A fitted model's guesses for known or invented materials.

At the ML-r2SCANh level, Al<sub>6</sub>CaGe<sub>2</sub>S<sub>12</sub> in Fddd shows an ε<sub>inf</sub> of 5.05.
According to ML-r2SCAN+rVV10, the (100) face of ordered LiAl<sub>0.25</sub>In<sub>0.75</sub>Se<sub>2</sub> in Cmc2<sub>1</sub> has an ionisation energy of 6.19 eV.
According to ML-r2SCAN+rVV10 with HSE06 band edges, hexagonal Ti (10-10)/ilmenite-type CaSnO<sub>3</sub> (10-14) (remark: this method failed a lab check) has a φ<sub>Bn</sub> of 0.25 eV.
At the ML-r2SCAN level, Ni<sub>13</sub>Ga<sub>9</sub>Sc<sub>4</sub> in P4/mmm shows a shear modulus μ of 57 GPa.
At the ML-r2SCAN+rVV10 level, KTiO(NO3)3 in P21 (remark: without LO-TO splitting) shows an ω<sub>max</sub>(Γ) of 1621 cm⁻¹.
According to ML-DD-r2SCANH with spin-orbit coupling, AgAl<sub>2</sub>Cs<sub>2</sub>AsS<sub>4</sub> in Cmm2 has a predicted band gap of 3.06 eV.
According to ML-r2SCAN, the (10-12) face of Re<sub>2</sub>TiO<sub>6</sub> in P-31m has a CH<sub>3</sub> adsorption energy using the regularized-restored SCAN (r²SCAN) functional of -0.17 eV.
At the ML-r2SCAN level, AuPt<sub>9</sub>Pd<sub>9</sub>Ni<sub>4</sub>Mg in P4/mmm shows a formation energy of -0.14 eV per atom.
According to ML-r2SCAN+rVV10 with HSE06 band edges, Fm-3m NaCl(100) on Fd-3m Si(100), fit 3 has a VBM of the film relative to the substrate of -3.76 eV.
At the ML-r2SCAN+rVV10 level, P63/mmc Mg(0001) on R-3m KErS2(10-14) (remark: this method failed a lab check) shows a W<sub>sep</sub> of 0.47 J/m².
At the ML-r2SCAN level, the (001) face of PbPd<sub>2</sub>Ho<sub>2</sub> in Pnma shows a WF of 3.65 eV.
At the ML-r2SCAN level, Ga<sub>2</sub>Ru<sub>2</sub>Ge in I4mm shows a plasma energy of 2.40 eV.
At the ML-r2SCAN level, the (310) surface of Ba3Zn7Si16 in P-43n shows a surface energy per unit area of 0.95 J/m².
According to ML-r2SCAN, the (001) surface of Ca8RhIn2 in C2/m has a surface energy per unit area of 0.59 J/m².
At the ML model of a dielectric-dependent hybrid with spin–orbit coupling level, the β-In<sub>0.5</sub>Ga<sub>1.5</sub>O<sub>3</sub>/β-Al<sub>0.25</sub>In<sub>0.25</sub>Ga<sub>1.5</sub>O<sub>3</sub> heterojunction (substrate: β-Al<sub>0.75</sub>In<sub>0.25</sub>GaO<sub>3</sub>(010)) (remark: this method failed a lab check) shows a VBM of the first layer relative to the second layer of 0.04 eV.
According to ML-r2SCAN+rVV10, the Al (110)–SnSe monolayer interface has a W<sub>ad</sub> (unrelaxed) of 1.04 J/m².
At the ML-r2SCAN+rVV10 level, the (10-12) face of KFr<sub>2</sub>Br<sub>3</sub> in P-3m1 shows an ionisation energy of 5.70 eV.
At the ML-r2SCAN level, Hf3Ga on amorphous HfO2 (remark: a learned potential made the glass) shows a W<sub>sep</sub> (unrelaxed) of 3.44 J/m².
According to ML-r2SCAN+U and HSE06, AlAgO<sub>2</sub> in P4<sub>2</sub>/mcm has a static dielectric constant κ of 8.4.
According to ML-r2SCAN with HSE06's shift, amorphous Ca43Si41Na16 oxide (remark: a learned potential made the glass; this method failed a lab check) has a predicted Tauc gap energy E<sub>T</sub> of 5.80 eV.
At the ML-r2SCAN level, the (10-1) face of UCa<sub>2</sub>As<sub>3</sub> in C2/m shows an ionisation energy of 4.20 eV.
According to an ML model of a learned potential, amorphous Y–Si–Mg–O (21.2 at.% Y, 13.6 at.% Si, 3 at.% Mg and 62.1 at.% O) has a density of 4.17 g/cc.
At the ML-r2SCAN level, AuCoTi<sub>6</sub> in P-62m shows a plasma energy of 2.20 eV.
According to ML-r2SCAN+rVV10, Nd<sub>2</sub>Si<sub>11</sub>Ge<sub>6</sub>PbSe<sub>23</sub> in P-1 has a formation energy of -0.52 eV per atom.